Neural-network predictions for known or invented materials.

Q: What does ML-r²SCAN+rVV10 with HSE06 band edges give for the Sr4P2O(001) (I4/mmm)/Gd2O3(110) (Ia-3) heterojunction (remark: 4f levels left out)?
A: The valence band offset (Sr4P2O relative to Gd2O3) is 2.99 eV.

Q: What does ML-r²SCAN+rVV10 with HSE06 band edges give for the CsN3(112) (I4/mcm)/MoS2(0001) (R3m) heterojunction?
A: The valence band offset (CsN3 relative to MoS2) is -0.04 eV.

Q: What does ML-r²SCAN+rVV10 with HSE06 band edges give for the ZnCr2O4(110) (Fd-3m)/Ge(111) (Fd-3m) heterojunction, coincidence cell 3?
A: The valence band offset (ZnCr2O4 relative to Ge) is -2.29 eV.

Q: What does ML-r²SCAN+rVV10 with HSE06 band edges give for F-43m SiGe(110) on Fm-3m GeTe(111)?
A: The valence band offset (SiGe relative to GeTe) is -0.29 eV.

Task: estimate the ML-r²SCAN+rVV10 with HSE06 band edges result for the Li2CeP2(0001) (P-3m1)/TlBiTe2(0001) (R-3m) heterojunction.
Answer: valence band offset (Li2CeP2 relative to TlBiTe2) -0.48 eV

Q: What does ML-r²SCAN+rVV10 with HSE06 band edges give for the CaCO3(21-34) (R-3c)/SiO2(01-11) (P3221) heterojunction?
A: The valence band offset (CaCO3 relative to SiO2) is 1.44 eV.

Task: estimate the ML-r²SCAN+rVV10 with HSE06 band edges result for the InAs(100) (F-43m)/Si(111) (Fd-3m) heterojunction, coincidence cell 2.
Answer: valence band offset (InAs relative to Si) 0.12 eV

Task: estimate the ML-r²SCAN+rVV10 with HSE06 band edges result for the BP(111)B (F-43m)/GeTe(11-20) (R3m) heterojunction.
Answer: valence band offset (BP relative to GeTe) -0.63 eV

Task: estimate the ML-r²SCAN+rVV10 with HSE06 band edges result for the BeTe(110) (F-43m)/MgTiO3(0001) (R-3) heterojunction.
Answer: valence band offset (BeTe relative to MgTiO3) 1.88 eV

Q: What does ML-r²SCAN+rVV10 with HSE06 band edges give for the InS(010) (Pnnm)/AgIn5Se8(001) (P-42m) heterojunction?
A: The valence band offset (InS relative to AgIn5Se8) is -0.99 eV.

Task: estimate the ML-r²SCAN+rVV10 with HSE06 band edges result for the RuSi(100) (P213)/Al2O3(01-12) (R-3c) heterojunction.
Answer: valence band offset (RuSi relative to Al2O3) 3.93 eV

Task: estimate the ML-r²SCAN+rVV10 with HSE06 band edges result for the YScO3(100) (Pnma)/InAs(110) (F-43m) heterojunction.
Answer: valence band offset (YScO3 relative to InAs) -2.72 eV

Task: estimate the ML-r²SCAN+rVV10 with HSE06 band edges result for the CdSnAs2(101) (I-42d)/InP(100) (F-43m) heterojunction, coincidence cell 2.
Answer: valence band offset (CdSnAs2 relative to InP) 0.47 eV

Q: What does ML-r²SCAN+rVV10 with HSE06 band edges give for the SiO2(100) (I-42d)/Sr3SiO5(110) (P4/ncc) heterojunction?
A: The valence band offset (SiO2 relative to Sr3SiO5) is -3.81 eV.

Task: estimate the ML-r²SCAN+rVV10 with HSE06 band edges result for P42/nmc ZrO2(001) on Cmcm CsCuO(100), fit 3.
Answer: valence band offset (ZrO2 relative to CsCuO) -3.49 eV

Task: estimate the ML-r²SCAN+rVV10 with HSE06 band edges result for R-3m RbSmO2(0001) on Cmc21 Gd3GaO6(110) (remark: 4f levels left out).
Answer: valence band offset (RbSmO2 relative to Gd3GaO6) 3.14 eV

Q: What does ML-r²SCAN+rVV10 with HSE06 band edges give for the Ca4Sb2O(001) (I4/mmm)/HfO2(100) (Pca21) heterojunction?
A: The valence band offset (Ca4Sb2O relative to HfO2) is 4.34 eV.

Q: What does ML-r²SCAN+rVV10 with HSE06 band edges give for the CdP2(100) (Pna21)/CaO(100) (Fm-3m) heterojunction?
A: The valence band offset (CdP2 relative to CaO) is 1.64 eV.

Q: What does ML-r²SCAN+rVV10 with HSE06 band edges give for the SnO(001) (P4/nmm)/Sb2S3(100) (Pnma) heterojunction?
A: The valence band offset (SnO relative to Sb2S3) is 1.18 eV.

Q: What does ML-r²SCAN+rVV10 with HSE06 band edges give for the AlInAs2(100) (P-4m2) [zincblende (110)]/ZrCl2(0001) (R3m) heterojunction?
A: The valence band offset (AlInAs2 relative to ZrCl2) is -0.64 eV.

Q: What does ML-r²SCAN+rVV10 with HSE06 band edges give for the HfS2(0001) (P-3m1)/SrF2(111) (Fm-3m) heterojunction, coincidence cell 3?
A: The valence band offset (HfS2 relative to SrF2) is 2.62 eV.

Q: What does ML-r²SCAN+rVV10 with HSE06 band edges give for the CdTe(110) (F-43m)/CaMg2As2(0001) (P-3m1) heterojunction?
A: The valence band offset (CdTe relative to CaMg2As2) is -0.55 eV.

Task: estimate the ML-r²SCAN+rVV10 with HSE06 band edges result for the CuGaS2(101) (I-42d)/BaTiO3(11-20) (R3m) heterojunction.
Answer: valence band offset (CuGaS2 relative to BaTiO3) 2.45 eV

Q: What does ML-r²SCAN+rVV10 with HSE06 band edges give for Fm-3m ScN(100) on R-3c InF3(01-12)?
A: The valence band offset (ScN relative to InF3) is 5.55 eV.